# Properties predicted by machine learning for possibly hypothetical materials (not simulated directly)

According to ML-DFT (r2SCAN), La2Si2Sn [Cmmm] has an interband imaginary permittivity ε″ at 0.5 eV of 47.